ML estimates for materials that may not exist (not first-principles results).

Q: What does ML-r2SCAN+rVV10 give for monolayer SnSe on PdBi2?
A: The rigid work of separation is 0.46 J/m².

Q: What does ML-r2SCAN+rVV10 give for monolayer WSe2 on Ti2CCl2?
A: The rigid work of separation is 0.29 J/m².

Task: estimate the ML-r2SCAN+rVV10 result for monolayer PbI2 on TiSe2.
Answer: rigid work of separation 0.20 J/m²

Q: What does ML-r2SCAN+rVV10 give for monolayer GaSe on TiS2?
A: The rigid work of separation is 0.25 J/m².

Task: estimate the ML-r2SCAN+rVV10 result for a Cd(0001) contact to ML Sb$_2$Te$_3$.
Answer: rigid work of separation 0.49 J/m²

Task: estimate the ML-r2SCAN+rVV10 result for monolayer HfSe2 on Zr(0001).
Answer: rigid work of separation 2.17 J/m²

Task: estimate the ML-r2SCAN+rVV10 result for monolayer Bi2Te3 on Mg(10-10).
Answer: rigid work of separation 0.75 J/m²

Task: estimate the ML-r2SCAN+rVV10 result for a TiTe$_2$ contact to ML GaTe.
Answer: rigid work of separation 0.24 J/m²

Task: estimate the ML-r2SCAN+rVV10 result for a NiSi$_2$(111) contact to ML arsenene.
Answer: rigid work of separation 0.73 J/m²

Q: What does ML-r2SCAN+rVV10 give for a Hf(10-10) contact to ML ZrS$_3$?
A: The rigid work of separation is 6.53 J/m².

Task: estimate the ML-r2SCAN+rVV10 result for a Bi(0001) contact to ML PdS$_2$.
Answer: rigid work of separation 0.35 J/m²

Q: What does ML-r2SCAN+rVV10 give for a Sb(0001) contact to ML PbI$_2$?
A: The rigid work of separation is 0.19 J/m².

Q: What does ML-r2SCAN+rVV10 give for an Y(0001) contact to ML HfSe$_2$?
A: The rigid work of separation is 2.13 J/m².

Q: What does ML-r2SCAN+rVV10 give for a Cd(10-10) contact to ML BiOBr?
A: The rigid work of separation is 0.28 J/m².

Q: What does ML-r2SCAN+rVV10 give for a RhTe$_2$ contact to ML ZrNCl?
A: The rigid work of separation is 0.22 J/m².

Q: What does ML-r2SCAN+rVV10 give for monolayer Sb2Te3 on CoSi2(111)?
A: The rigid work of separation is 0.66 J/m².

Q: What does ML-r2SCAN+rVV10 give for monolayer InSe on ZrSiS?
A: The rigid work of separation is 0.30 J/m².

Q: What does ML-r2SCAN+rVV10 give for a CuZn(110) contact to ML MoSe$_2$?
A: The rigid work of separation is 0.67 J/m².

Q: What does ML-r2SCAN+rVV10 give for a Sb(01-12) contact to ML phosphorene?
A: The rigid work of separation is 0.40 J/m².

Q: What does ML-r2SCAN+rVV10 give for a Ni(111) contact to ML PdSe$_2$?
A: The rigid work of separation is 2.60 J/m².

Q: What does ML-r2SCAN+rVV10 give for a CoSi$_2$(111) contact to ML MoSe$_2$?
A: The rigid work of separation is 0.40 J/m².

Task: estimate the ML-r2SCAN+rVV10 result for a PtTe$_2$ contact to ML h-BN.
Answer: rigid work of separation 0.25 J/m²

Task: estimate the ML-r2SCAN+rVV10 result for a HfTe$_2$ contact to ML SnSe$_2$.
Answer: rigid work of separation 0.22 J/m²

Q: What does ML-r2SCAN+rVV10 give for a Ru(11-20) contact to ML PtSe$_2$?
A: The rigid work of separation is 3.88 J/m².

Task: estimate the ML-r2SCAN+rVV10 result for monolayer WSe2 on Ni(100).
Answer: rigid work of separation 1.25 J/m²

Q: What does ML-r2SCAN+rVV10 give for a Ru(11-20) contact to ML PdSe$_2$?
A: The rigid work of separation is 5.27 J/m².

Task: estimate the ML-r2SCAN+rVV10 result for a Rh(100) contact to ML BiOCl.
Answer: rigid work of separation 0.77 J/m²

Task: estimate the ML-r2SCAN+rVV10 result for monolayer BiOI on NiSi2(111).
Answer: rigid work of separation 0.28 J/m²

Task: estimate the ML-r2SCAN+rVV10 result for monolayer MoSi2N4 on TiC(100).
Answer: rigid work of separation 0.39 J/m²

Task: estimate the ML-r2SCAN+rVV10 result for a TaC(100) contact to ML MoSi$_2$N$_4$.
Answer: rigid work of separation 0.48 J/m²

Task: estimate the ML-r2SCAN+rVV10 result for monolayer SnS2 on Ta(110).
Answer: rigid work of separation 8.39 J/m²

Q: What does ML-r2SCAN+rVV10 give for a Pb(110) contact to ML SnSe?
A: The rigid work of separation is 0.53 J/m².